Calculated results with some random noise added

In0.5Ga0.5As, with In and Ga in alternate (001) planes (the real alloy is mostly random), C on As's site next to Te on As's site | approximate HSE06 | Fermi-level-dependent binding energy at mid-gap: 0.4 eV
wurtzite GaN, Al_Ga substitutional defect paired with a single Sc atom replacing Ga at nearest-neighbour distance | approximate HSE06 | charge-conserving binding energy for Al_Ga(0) + Sc_Ga(0) → Al_Ga–Sc_Ga(0): 0.27 eV
monoclinic HfO2, Mg on Hf's site next to interstitial Cu | approximate HSE06 | binding energy for Mg_Hf(-2) + Cu_i(-1) → Mg_Hf–Cu_i(-3): 0.15 eV
α-Al2O3, F substituting for O paired with an extra, interstitial O atom | approximate HSE06 (remark: F_O–O_i(-1) has rearranged away from the named sites) | binding energy associated with F_O(+1) + O_i(-2) → F_O–O_i(-1): 3.48 eV
diamond cubic Si (Fd-3m), one C atom in place of a host Si atom paired with the S-on-Si substitution at nearest-neighbour distance | approximate HSE06 | defect-pair binding energy for C_Si(0) + S_Si(0) → C_Si–S_Si(0): 0.84 eV
Hf0.5Zr0.5O2 in hafnia's polar orthorhombic form, with Hf and Zr in alternate (001) planes, H atom at an interstitial site beside a missing Zr atom | approximate HSE06 (remark: the host may rearrange around v_Zr–H_i(+1); v_Zr(0) can rearrange into a lower defect; the host may rearrange around v_Zr(0); v_Zr can rearrange into a lower defect) | energy lowering upon pairing, v_Zr(0) + H_i(+1) → v_Zr–H_i(+1): 1.52 eV
β-Ga2O3, nearest-neighbor pair of Li at a Ga site and a Ca_Ga substitution | approximate HSE06 | binding energy of the -3 complex: -0.58 eV
4H-SiC, substitutional nitrogen on the carbon sublattice beside beryllium replacing a silicon atom | approximate HSE06 | stabilization energy of the pair in Be_Si(-2) + N_C(+1) → Be_Si–N_C(-1): 1.65 eV
InGaZnO4 (P2/m), Sn at a site normally held by Ga immediately neighbouring the Hf-on-In substitution, an ordered alloy | approximate HSE06 (remark: Hf_In–Sn_Ga(+2) can rearrange into a lower defect) | neutral binding energy: -0.34 eV
tetragonal GeO2, complex of Sb on the Ge sublattice and substitutional F on the O site at nearest-neighbour separation | approximate HSE06 | binding energy with the Fermi level at the valence band's top: -1.05 eV
wurtzite ZnO, complex of substitutional In on the Zn sublattice and a Si_Zn substitution | approximate HSE06 | association energy for In_Zn(+1) + Si_Zn(+2) → In_Zn–Si_Zn(+3): -1.04 eV
bulk 2H-WS2, carbon substituting for sulfur next to niobium substituting for tungsten | approximate HSE06 | binding energy evaluated at the valence band's top: 0.13 eV
zinc-blende GaAs, Ga replacing an As atom paired with a V_As vacancy | approximate HSE06 (remark: Ga_As–v_As can rearrange into a lower defect; v_As can rearrange into a lower defect) | reaction energy gain for Ga_As(-2) + v_As(+1) → Ga_As–v_As(-1): 0.8 eV
bixbyite In2O3, Zr_In-Zr_In complex | approximate HSE06 | complex binding energy, Zr_In(+1) + Zr_In(+1) → Zr_In–Zr_In(+2): -0.32 eV
zircon-type HfSiO4, Si on the Hf sublattice in the first coordination shell of the V_Hf defect | approximate HSE06 (remark: the host may rearrange around Si_Hf–v_Hf(+1); the host may rearrange around v_Hf(+1)) | pair binding energy (Si_Hf(0) + v_Hf(+1) → Si_Hf–v_Hf(+1)): 1.77 eV
cuprite Cu2O, complex of substitutional Cl on the O site and substitutional Na on the Cu site at nearest-neighbour separation | approximate HSE06 (remark: Cl_O–Na_Cu(-1) has rearranged away from the named sites; the host may rearrange around Cl_O(-1)) | binding energy (positive if they attract) (Fermi level at the conduction band's bottom): 0.31 eV
cubic Sc2O3, nearest-neighbor pair of substitutional Mg on the Sc sublattice and a Mg_Sc substitution | approximate HSE06 | complex binding energy, Mg_Sc(0) + Mg_Sc(0) → Mg_Sc–Mg_Sc(0): 1.05 eV
Si2N2O (Cmc21), V_O-V_Si complex | approximate HSE06 (remark: the host may rearrange around v_O–v_Si(+2); a lower state of v_O–v_Si(+2) may be missing; v_Si can rearrange into a lower defect) | binding energy of the +2 complex: 4.1 eV
diamond-cubic Ge, first-neighbour pair formed by substitutional S on the Ge site and substitutional Si on the Ge site | approximate HSE06 | binding energy (positive if they attract) (S_Ge(0) + Si_Ge(0) → S_Ge–Si_Ge(0)): 0.46 eV
C (Fd-3m), nearest-neighbor pair of a tin atom occupying a carbon site and substitutional beryllium on the carbon sublattice | approximate HSE06 | binding energy of the 0 complex: 5.66 eV
zinc-blende GaSb (F-43m), zinc at a gallium site beside beryllium on the gallium site | approximate HSE06 | binding energy (positive if they attract) (Be_Ga(-1) + Zn_Ga(-1) → Be_Ga–Zn_Ga(-2)): -0.26 eV
wurtzite AlN, Hf on Al's site next to S on N's site | approximate HSE06 | binding energy of the pair in charge state 0: 0.57 eV
zircon, ZrSiO4, N_O substitution beside Al replacing a Si atom | approximate HSE06 | binding energy (positive if they attract) (Al_Si(-1) + N_O(0) → Al_Si–N_O(-1)): -0.83 eV
B1 MgO, Ti_Mg substitutional defect paired with Na substituting for Mg at nearest-neighbour distance | approximate HSE06 | binding energy (positive if they attract) (between neutral defects): 5.05 eV